Provenance: each value below was estimated by a machine-learned model emulating the named method, and none was calculated or measured. Some random noise has been added.

This section concerns one Mg atom in place of a host Ge atom at the Ge(110) face beneath a layer of HfSi2 (remark: an idealized interface), whose segregation energy (negative when the best interface site is more stable than a site inside the semiconductor) in estimated r2SCAN is -2.45 eV.
For reference, the estimated r2SCAN segregation energy (minimum dopant energy over interface sites minus its energy within the semiconductor) for Mg on the Ge sublattice where WSi2 (MoSi2 type) meets Ge(110) (remark: an idealized interface) is -2.4 eV.
Turning to the first-neighbour pair formed by Si at a site normally held by F and one Te atom in place of a host F atom in fluorite CaF2 (remark: all defects neutral), the estimated HSE06 binding energy amounts to 2.6 eV.
Property: segregation energy (negative when the best interface site is more stable than a site inside the semiconductor); system: As on a host lattice site at the interface of Si(111) with an overlayer of Ga (remark: an idealized interface); estimated r2SCAN value: -1.1 eV.
With exchange and correlation described by estimated HSE06, the neutral-pair binding energy for a single Pd interstitial with a single Li atom replacing Ge as its nearest neighbour in SiGe, ordered as zinc blende (the real alloy is random) is 3.49 eV.
